Neural-network predictions for possibly hypothetical materials.

| crystal | symmetry | functional | reflectivity for light of wavelength 550 nm [%] |
|---|---|---|---|
| ScMo3 | Immm | ML-DFT (r2SCAN) | 61.5 |
| EuSe | Pm-3m | ML-DFT (r2SCAN) | 22.1 |